Machine-learning estimates, not calculations

ML-r2SCAN+rVV10 run on trigonal Ag₂F(101̄0) on fcc Ag(111) finished: work of separation = 1.47 J/m²
ML-r2SCAN+rVV10 run on Mg(0001) on MgSiN2(100) (β-NaFeO2 structure) (remark: this method failed its lab check) finished: work of separation = 1.48 J/m²
ML-r2SCAN+rVV10 run on Pm-3n Nb3Ge(100) on Fm-3m KI(100) (remark: this method failed a lab check: work of separation) finished: work of separation = 0.81 J/m²
ML-r2SCAN+rVV10 run on cubic Ir(100) on tetragonal Ni₂B(110) finished: work of separation = 4.93 J/m²
ML-r2SCAN+rVV10 run on tetragonal Zr₂Ni(110) on rhombohedral NiTiO₃(101̄1) (remark: this method failed a lab check: work of separation) finished: work of separation = 3.28 J/m²
ML-r2SCAN+rVV10 run on Pb(001) on SrF2(110) (fluorite structure) (remark: this method failed a lab check: a work of adhesion's change between two substrates) finished: work of separation = 0.28 J/m²
ML-r2SCAN+rVV10 run on orthorhombic ScGe(001) on cubic SrMg(111) finished: work of separation = 1.62 J/m²
ML-r2SCAN+rVV10 run on rutile-type GeO₂(100)–Sc(0001) interface (remark: this method failed a lab check: a work of adhesion's change between two substrates) finished: work of separation = 6.32 J/m²
ML-r2SCAN+rVV10 run on rutile RuO₂(110) on marcasite-type OsSb₂(110) (remark: this method failed a lab check: work of separation) finished: work of separation = 1.21 J/m²
ML-r2SCAN+rVV10 run on cubic FeRh(100) on tetragonal Ta₄N₅(001) finished: work of separation = 3.6 J/m²
ML-r2SCAN+rVV10 run on hexagonal PtSn(101̄0) on rock-salt LiI(100) (remark: this method failed a lab check: work of separation) finished: work of separation = 0.32 J/m²
ML-r2SCAN+rVV10 run on tetragonal NbP(103) on orthorhombic HfSi(001) finished: work of separation = 2.53 J/m²